Estimated by a model fitted to DFT

[estimated r²SCAN+rVV10] cubic Au(100)/tetragonal Pd4S(110) interface: work per unit area to separate the interface into two free surfaces = 2.98 J/m²